Estimated by a model fitted to DFT

beta-Ga2O3 (C2/m), Ge-F pair (Ge_Ga–F_i) by surrogate HSE06 -> pairing energy (isolated defects minus complex) for Ge_Ga[+1] + F_i[+1] ⇌ (Ge_Ga–F_i)[+2] -0.43 eV
corundum (Al2O3), Ti-Cu pair (Ti_Al–Cu_i) by estimated HSE06 -> pairing energy (isolated defects minus complex) for Ti_Al[0] + Cu_i[+1] ⇌ (Ti_Al–Cu_i)[+1] 0.41 eV
HfO2 (Pca21), Lu on Hf's site next to interstitial Na by surrogate HSE06 -> pairing energy (isolated defects minus complex) for Lu_Hf[-1] + Na_i[+1] ⇌ (Lu_Hf–Na_i)[0] 0.27 eV
diamond cubic Si, P-Mn pair (P_Si–Mn_i) by estimated HSE06 -> pairing energy (isolated defects minus complex) for P_Si[+1] + Mn_i[0] + e⁻ ⇌ (P_Si–Mn_i)[0] 0.38 eV
tetragonal GeO2, Al-Co pair (Al_Ge–Co_i) by ML-estimated HSE06 -> pairing energy (isolated defects minus complex) for Fermi level at the valence band maximum 1.39 eV
bixbyite In2O3, Ca-Nb pair (Ca_In–Nb_In) by estimated HSE06 -> pairing energy (isolated defects minus complex) for Fermi level at the conduction band minimum 1.01 eV
w-AlN, Sn-Cr pair (Sn_Al–Cr_i) by ML-predicted HSE06 -> pairing energy (isolated defects minus complex) for Fermi level at the conduction band minimum 0.85 eV
4H-SiC (P6_3mc), pair made of a vanadium-on-Si substitution and the K interstitial by ML-estimated HSE06 -> pairing energy (isolated defects minus complex) for vanadium_Si[-1] + K_i[+1] ⇌ (vanadium_Si–K_i)[0] 0.96 eV
rutile (TiO2), Ga-Si pair (Ga_Ti–Si_Ti) by ML-predicted HSE06 -> pairing energy (isolated defects minus complex) for Ga_Ti[-1] + Si_Ti[0] ⇌ (Ga_Ti–Si_Ti)[-1] 0.08 eV
antiferrodistortive SrTiO3, Fe-La pair (Fe_Sr–La_Sr) by ML-predicted HSE06 -> pairing energy (isolated defects minus complex) for Fe_Sr[-1] + La_Sr[+1] ⇌ (Fe_Sr–La_Sr)[0] -0.06 eV
2H-WS2 (P63/mmc), La on W's site next to interstitial Fe by estimated HSE06 -> pairing energy (isolated defects minus complex) for neutral defects 2.35 eV
low quartz (SiO2), Hf-Sr pair (Hf_Si–Sr_Si) by ML-predicted HSE06 -> pairing energy (isolated defects minus complex) for Hf_Si[0] + Sr_Si[-1] ⇌ (Hf_Si–Sr_Si)[-1] 0.55 eV
monoclinic HfZrO4 (Pc), Ca-Sc pair (Ca_Hf–Sc_Zr), modeled as an ordered alloy by ML-HSE06 -> pairing energy (isolated defects minus complex) for Fermi level at the host's own trapped hole's level 0.96 eV
Ge-I, Ga-K pair (Ga_Ge–K_i) by estimated HSE06 -> pairing energy (isolated defects minus complex) for neutral defects 1.17 eV
rutile SnO2, La-Mg pair (La_Sn–Mg_Sn) by ML-HSE06 -> pairing energy (isolated defects minus complex) for La_Sn[0] + Mg_Sn[+1] ⇌ (La_Sn–Mg_Sn)[+1] 1.62 eV
β-Si3N4 (P6_3/m), O-K pair (O_N–K_i) by surrogate HSE06 -> pairing energy (isolated defects minus complex) for O_N[+1] + K_i[+1] ⇌ (O_N–K_i)[+2] -0.63 eV